Estimates from a network trained on simulations for real and hypothetical materials (not first-principles results).

Calculations on the (101̄3) face of MnZrLuB₆ (P6mm) with ML-r²SCAN yield a work function of 3.9 eV.

Calculations on a Ti(0001) coating on baddeleyite-type ZrO₂(001) with ML-r²SCAN+rVV10 with HSE06 band edges yield an electron barrier of 0.8 eV.

With ML-r²SCAN, we obtain for a-AlLaOx (Al:La = 73:27) (remark: a learned potential made the glass) a static dielectric constant of 13.

Calculations on lithium niobate (Pm3̄m) with ML-r²SCAN yield an electronic permittivity of 5.9.

Calculations on FeMg₁₄CoO₁₆ (Pmmm) with ML-r²SCAN+U (remark: without LO-TO splitting) yield a top optical phonon of 642 cm-1.

With ML-r²SCAN, we obtain for DyAg5Al7 (Pm) an energy of formation of -0.2 eV/atom.

With ML-r²SCAN+rVV10 with HSE06 band edges, we obtain for a hexagonal NbN(101̄0)/monoclinic V₂O₅(001) stack (remark: this method failed a lab check) an electron barrier of 0.3 eV.

With ML-r²SCAN+U, we obtain for SeGe₂O₆ (P4₂/mnm) an energy of formation of -1.4 eV/atom.